Surrogate-model predictions

- monoclinic ZrO2, mobile interstitial Mo [+3]: ML-predicted r2SCAN kinetic barrier to long-range diffusion 2.46 eV
- ZnS, Zr_i(+3), zinc-blende: estimated HSE06 long-range migration barrier 1.48 eV